Machine-learning estimates, not calculations

Calculations on the cubic Ir(111)/hexagonal NiAs(10-11) interface with ML-predicted r2SCAN+rVV10 yield a work of separation of 3.25 J/m².
With ML-predicted r2SCAN+rVV10, we obtain for the cubic LaRu2(111)/rhombohedral PdCoO2(01-12) interface a work of separation of 2.66 J/m².
With ML-predicted r2SCAN+rVV10, we obtain for the cubic Ca(100)/face-centered cubic Ac(110) interface a work of separation of 1.15 J/m².
With ML-predicted r2SCAN+rVV10, we obtain for the orthorhombic NiFe2O4(100) [spinel (110)]/tetragonal BaSrTi2O6(100) [perovskite (110)] interface a work of separation of 2.59 J/m².
With ML-predicted r2SCAN+rVV10, we obtain for Pbcn AlTaO4(010) on P63/mmc MoSe2(0001) a work of separation of 0.37 J/m².
With ML-predicted r2SCAN+rVV10, we obtain for the rock-salt ThGe(100)/tetragonal Cu2CdSnS4(001) interface (remark: this method failed a lab check: work of separation) a work of separation of 1.21 J/m².
With ML-predicted r2SCAN+rVV10, we obtain for Ni(111) on top of rhombohedral trifluoride-type AlF3(01−12) (remark: this method failed a lab check: a work of adhesion's change between two substrates) a work of separation of 0.43 J/m².
With ML-predicted r2SCAN+rVV10, we obtain for W(110) on top of Ta-terminated ε-Fe2N-type Ta2N(10−11) (remark: this method has passed no lab check, and failed one on pairs that react) a work of separation of 5.07 J/m².
With ML-predicted r2SCAN+rVV10, we obtain for the hexagonal MnTe(10-12)/orthorhombic RuGa2(001) interface a work of separation of 1.4 J/m².
With ML-predicted r2SCAN+rVV10, we obtain for the hexagonal InN(11-20)/B1 MgO(100) interface a work of separation of 0.95 J/m².
Calculations on the tetragonal CoPt(001)/orthorhombic RuSb2(110) interface with ML-predicted r2SCAN+rVV10 (remark: this method failed a lab check: work of separation) yield a work of separation of 2.64 J/m².
With ML-predicted r2SCAN+rVV10, we obtain for R-3 Ba2BiSbO6(10-14) on Imma Zn2SnO4(010) [spinel (110)] a work of separation of 1.64 J/m².
Calculations on K(110) on NiSi2(110) (fluorite structure) with ML-predicted r2SCAN+rVV10 (remark: this method has passed no lab check, and failed one on pairs that react) yield a work of separation of 1.15 J/m².
With ML-predicted r2SCAN+rVV10, we obtain for I41md TaP(101) on P63mc MoN(11-20) a work of separation of 3.42 J/m².
With ML-predicted r2SCAN+rVV10, we obtain for C2/m CoGe(001) on Cmcm ZrSi(001) a work of separation of 3.74 J/m².
With ML-predicted r2SCAN+rVV10, we obtain for the monoclinic CuAl(10-1)/hexagonal AlN(10-10) interface (remark: this method failed a lab check: work of separation) a work of separation of 1.92 J/m².
Calculations on the orthorhombic Mo2C(101)/MAX-phase Ti2GaN(0001) interface with ML-predicted r2SCAN+rVV10 yield a work of separation of 4.88 J/m².
With ML-predicted r2SCAN+rVV10, we obtain for the hexagonal Hf(0001)/hexagonal Ba4Ta2O9(0001) interface (remark: this method failed a lab check: work of separation) a work of separation of 1.27 J/m².
With ML-predicted r2SCAN+rVV10, we obtain for I4/m Hf5Te4(110) on Fm-3m Cu(110) a work of separation of 1.97 J/m².
Calculations on F-43m LiAlSi(100) on Pmmm KAuO2(010) with ML-predicted r2SCAN+rVV10 yield a work of separation of 1.38 J/m².
Calculations on the cubic YP(100)/antifluorite Rh2P(110) interface with ML-predicted r2SCAN+rVV10 yield a work of separation of 1.83 J/m².
With ML-predicted r2SCAN+rVV10, we obtain for the GdFeO3-type SrRuO3(010)/orthorhombic GdScO3(100) interface (remark: this method failed a lab check: work of separation) a work of separation of 1.95 J/m².
Calculations on Fm-3m PbS(111) on F-43m InP(111)A with ML-predicted r2SCAN+rVV10 yield a work of separation of 0.69 J/m².
With ML-predicted r2SCAN+rVV10, we obtain for the cubic LaRh2(110)/cubic La(100) interface a work of separation of 3.4 J/m².